Estimates for ideal, clean interfaces

- film of La$_{10}$Si$_{8}$O$_{3}$(10$\bar{1}$0) on TiSi$_{2}$(010) (Cmcm): surrogate r²SCAN+rVV10 work of separation 2.2 J m⁻²